At the ML-HSE level, terbium tin sulfide (Tb<sub>2</sub>SnS<sub>4</sub>) [P2/m] (remark: without LO-TO splitting) shows a highest optical phonon frequency at Γ of 294 cm⁻¹. At the ML-r²SCAN level, B<sub>8</sub>Mo<sub>8</sub>Rh<sub>3</sub>Au [P1] shows an intraband plasma frequency of 2.48 eV. At the ML-r²SCAN level, yttrium scandium carbide (Y<sub>3</sub>ScC<sub>2</sub>) [C2/m] shows an intraband plasma frequency of 1.95 eV. At the ML-r²SCAN level, an IrNb/a-ZrO<sub>2</sub> gate stack, with 7 interfacial O atoms per nm² (remark: a learned potential made the glass) shows an unrelaxed W<sub>sep</sub> of 3.59 J m⁻². At the ML-r²SCAN level, non-crystalline Ti<sub>0.55</sub>Al<sub>0.34</sub>Si<sub>0.11</sub>O<sub>x</sub> (remark: a learned potential made the glass) shows an energy of formation (E<sub>form</sub>) of -2.98 eV atom⁻¹. According to ML-r2SCAN on a learned potential's paths, vacancy-mediated vanadium self-diffusion in titanium vanadium silicide (TiV<sub>2</sub>Si) [P4<sub>2</sub>/mmc] (path: the easiest) has a migration barrier of 0.60 eV. At the ML-r²SCAN level, a (0 1 1) slab of calcium niobium oxide (CaNb<sub>4</sub>O<sub>6</sub>) [Cmcm] shows a surface energy σ of 1.41 J m⁻². At the ML-r²SCAN level, BaTiAs2 [P4/nmm] shows an orientation-averaged linear expansion coefficient α(300 K) of 12.1 ×10⁻⁶ K⁻¹. At the ML-r2SCAN+rVV10 level, PdS4Sb [P-1] shows an E<sub>form</sub> of -0.21 eV atom⁻¹. At the ML-HSE06 + SOC level, InAs/CdS on Ge(001) (remark: this method failed a lab check) shows a CBM of CdS relative to InAs of 0.12 eV. According to an ML model of a dielectric-dependent hybrid + SOC, the interface of β-AlGaO<sub>3</sub> with β-(Al<sub>0.375</sub>Ga<sub>0.625</sub>)<sub>2</sub>O<sub>3</sub> grown on β-Al<sub>0.25</sub>Ga<sub>1.75</sub>O<sub>3</sub>(−201) (remark: this method failed a lab check) has a CBM of β-Al<sub>0.75</sub>Ga<sub>1.25</sub>O<sub>3</sub> relative to β-AlGaO<sub>3</sub> of -0.26 eV. According to ML-HSE06 + SOC, the interface of AlGaP (Al content 12.5%) with AlAsP (P content 31.25%) grown on GaAs(001) (remark: this method failed a lab check) has a CBM of AlAs<sub>0.6875</sub>P<sub>0.3125</sub> relative to Al<sub>0.125</sub>Ga<sub>0.875</sub>P of -0.05 eV.